Values estimated by a neural network.

Task: estimate the ML-r²SCAN and r²SCAN+rVV10 result for Cd4ZnS5 (I-4).
Answer: static dielectric constant κ 9

Q: What does ML-r²SCAN and HSE06 give for NiC₄N₆ (P4₂/mnm, tetragonal)?
A: The static dielectric constant κ is 3.8.

Task: estimate the ML-DFT-r2SCAN result for AgRbO (I4/mmm, tetragonal).
Answer: static dielectric constant κ 6.1

Task: estimate the ML-DFT-r2SCAN result for In₃Gd₈Rb₇O₂₀ (R-3m, rhombohedral).
Answer: static dielectric constant κ 15

Q: What does ML-PBE0 give for pyrochlore Sn₂Gd₂O₇?
A: The static dielectric constant κ is 18.

Q: What does ML-DFT-r2SCAN give for CaLa2O4 (Cmcm)?
A: The static dielectric constant κ is 31.

Task: estimate the ML-r²SCAN and r²SCAN+rVV10 result for NbIn₃Se₃S (F-43m, cubic).
Answer: static dielectric constant κ 18